* O$_{3}$Y$_{2}$ (Fdd2), chlorine substitutional on oxygen (Cl$_\text{O}$): ML-HSE06 (remark: further charges may be stable) ε(+/0) − E$_{v}$ 4.81 eV
* N$_{2}$SiSr (P2$_{1}$/c), yttrium substitutional on strontium (Y$_\text{Sr}$): ML-r2SCAN with HSE06 band edges (remark: further charges may be stable) ε(+/0) − E$_{v}$ 3.33 eV